These calculated values have been blurred a little, so none is exact

We ran approximate HSE06 on the Ge-vacancy pair (GeSi–VC) in 4H-SiC and found that its transition level above valence band (0/-1) is 2.75 eV.
We ran approximate HSE06 on the Ti-Y pair (TiHf–YHf) in ferroelectric orthorhombic HfO2 (remark: the host may rearrange around Ti_Hf–Y_Hf(+1)) and found that its binding energy (positive if they attract) (Ti_Hf(+1) + Y_Hf(0) → Ti_Hf–Y_Hf(+1)) is 0.52 eV.
When C on Ga's site next to a vacancy of N in wurtzite GaN [P63mc] is calculated with approximate HSE06 (remark: C_Ga–v_N can rearrange into a lower defect), the binding energy (positive if they attract) (C_Ga(+1) + v_N(+1) → C_Ga–v_N(+2)) is 1.19 eV.
When a vacancy of Te next to a vacancy of Zn in ZnTe [F-43m] is calculated with approximate HSE06 (remark: v_Te can rearrange into a lower defect), the binding energy (positive if they attract) (v_Te(+2) + v_Zn(-2) → v_Te–v_Zn(0)) is 1.43 eV.